<!-- PbMg0.5Nb0.5O3 [Pm-3m, No. 221] ML-estimated stiffness coefficient C44: 75 GPa -->